zinc diarsenide (ZnAs₂) in P4₃2₁2, Te_As defect; ML-r²SCAN with HSE06 band edges (remark: further charges may be stable); (+1/0) donor level below the conduction band: 0.4 eV